Estimates, from a fitted model

Columns: ML-estimated phonon thermal conductivity [W/(m K)]; ML-estimated melting point [K]; ML-estimated shear modulus μ [GPa]; ML-estimated thermal conductivity [W/(m K)]
Eu$_2$GeSb$_2$ (P6$_3$/mmc) 1.13 1351 24.6 1.2
Mn$_{0.88}$Ni$_{2.01}$Sb$_{0.99}$In$_{0.01}$ 2.37 1340 30.3 18
ZnGaAlSe4 6.0 1408 27.2 2.7
ZrRhBi 9.5 1738 58 9
Be$_{0.94}$Si$_{3.624}$Sb$_{8.456}$Mo$_4$ 4.19 1289 52 3.6
Eu0.96Os0.1Fe3.9Sb11.94 1.59 1163 53 1.7
AgSAs (Pca21) 0.56 860 14.3 0.62
KCa(FeBi)4 1.64 1117 22.3 3.3
Ce$_{0.91}$Fe$_4$Sb$_{10.1745}$P$_{1.7955}$ 1.89 1198 64 2.3
Sb2SRe 3.11 1304 27.8 4.9
Mg12Fe4Sm 2.86 1025 32.9 13
Mo$_{0.9}$W$_{0.1}$Se$_2$ 21.6 1502 34.5 26
CsSiAu 1.22 1046 15.1 5.3
Tb(AgTe)$_3$ 0.453 1217 16.4 0.42
TiN$_3$ 13.1 1179 62 11
Mo$_{5.68}$Ni$_{3.32}$As$_4$ 4.18 1476 76 4.1